Machine-learning estimates, not calculations

We ran estimated r²SCAN+rVV10 on AlNbO4(110) on Au2O3(010) and found that its work of separation is 1.2 J/m2.
We ran estimated r²SCAN+rVV10 on Mn3Ga(001) on YH2(110) and found that its work of separation is 2 J/m2.
We ran estimated r²SCAN+rVV10 on Pm-3m AuZn(110) on P-3m1 Ni2In3(10-10) and found that its work of separation is 2.3 J/m2.
We ran estimated r²SCAN+rVV10 on Co2MnGa(100) on SmSI(0001) (remark: this method failed a lab check: work of separation) and found that its work of separation is 0.6 J/m2.
We ran estimated r²SCAN+rVV10 on TaP(101) on Cs(110) and found that its work of separation is 1.4 J/m2.
We ran estimated r²SCAN+rVV10 on CsAu(110) on NiO(100) and found that its work of separation is 0.6 J/m2.
We ran estimated r²SCAN+rVV10 on PdAs2(100) on MoO3(100) (remark: this method failed a lab check: work of separation) and found that its work of separation is 0.5 J/m2.
We ran estimated r²SCAN+rVV10 on R-3c Al2O3(0001) on I-42d AgInS2(110) and found that its work of separation is 1 J/m2.
When P6/mmm LaZn5(0001) on P63/mmc WB2(0001) is calculated with estimated r²SCAN+rVV10, the work of separation is 4.2 J/m2.
When PdSb2(110) on CoSb3(110) is calculated with estimated r²SCAN+rVV10 (remark: this method failed a lab check: work of separation), the work of separation is 1.7 J/m2.
We ran estimated r²SCAN+rVV10 on Pm-3m Mg3NF3(100) on Ibam SiSe2(010) and found that its work of separation is 0.3 J/m2.
We ran estimated r²SCAN+rVV10 on TiSi(110) on ZrGe(001) and found that its work of separation is 2.6 J/m2.
When PrPt2(100) on Ba3SnO(100) is calculated with estimated r²SCAN+rVV10, the work of separation is 2.2 J/m2.
When TiN(001) on HfGeO4(001) (scheelite structure) is calculated with estimated r²SCAN+rVV10 (remark: this method failed a lab check: a work of adhesion's change between two substrates), the work of separation is 1.3 J/m2.
When YB12(111) on Ta(110) is calculated with estimated r²SCAN+rVV10, the work of separation is 7.5 J/m2.
When Os(10-11) on Pt3Si(10-1) is calculated with estimated r²SCAN+rVV10, the work of separation is 4.3 J/m2.